Machine-learning estimates, not calculations

monoclinic HfO2 (space group P2_1/c), Li_{Hf}–Ti_{Hf} center by ML-predicted HSE06 hybrid DFT -> complex binding energy (Li_{Hf}^{-3} + Ti_{Hf}^{0} ⇌ (Li_{Hf}-Ti_{Hf})^{-3}, positive = bound) 0.41 eV
α-quartz SiO2, C_{O}–v_{Si} center by ML-predicted HSE06 hybrid DFT (remark: shallow levels aren't counted) -> (+2/+1) defect level above the top of the valence band 3.52 eV
theta-Al2O3, Ba_{Al}–Ti_{Al} center by ML-estimated HSE06 hybrid DFT -> complex binding energy (Ba_{Al}^{-1} + Ti_{Al}^{0} ⇌ (Ba_{Al}-Ti_{Al})^{-1}, positive = bound) 0.2 eV
cubic InP (space group F-43m), nickel interstitial migration, zinc-blende, net charge 0 by estimated HSE06 hybrid DFT -> migration barrier 0.71 eV
2H-MoS2, Sr_{Mo}–W_{Mo} center by estimated HSE06 hybrid DFT -> complex binding energy (Sr_{Mo}^{-1} + W_{Mo}^{0} ⇌ (Sr_{Mo}-W_{Mo})^{-1}, positive = bound) 0.11 eV
β-Si3N4, Ga_{Si}–Zr_{Si} center by estimated HSE06 hybrid DFT -> complex binding energy (p-type limit, EF = Ev, positive = bound) 0.08 eV
bixbyite In2O3 (space group Ia-3), Se_{O}–Na_{i} center by ML-HSE06 hybrid DFT -> complex binding energy (n-type limit, EF = Ec, positive = bound) 0.1 eV
wurtzite AlN (space group P63mc), Sb on Al's site next to interstitial N by ML-predicted HSE06 hybrid DFT (remark: shallow levels aren't counted) -> (+3/+2) defect level above the top of the valence band 0.55 eV
4H-SiC (space group P63mc), Al on C's site next to Be on C's site by surrogate HSE06 hybrid DFT -> complex binding energy (neutral pair from neutral constituents, positive = bound) 1.77 eV
tetragonal ZrO2 (space group P4_2/nmc), antimony interstitial migration, tetragonal, triply positive by ML-estimated r2SCAN meta-GGA -> migration barrier 1.83 eV
wurtzite ZnO (space group P63mc), Te on O's site next to Y on Zn's site by ML-HSE06 hybrid DFT (remark: shallow levels aren't counted) -> (+2/+1) defect level below the bottom of the conduction band 2.37 eV
wurtzite GaN, Hf_{Ga}–Mg_{Ga} center by estimated HSE06 hybrid DFT -> complex binding energy (p-type limit, EF = Ev, positive = bound) 0.41 eV
beta-Ga2O3 (space group C2/m), As_{O}–Hf_{Ga} center by surrogate HSE06 hybrid DFT (remark: shallow levels aren't counted) -> (+4/+2) defect level above the top of the valence band 1.3 eV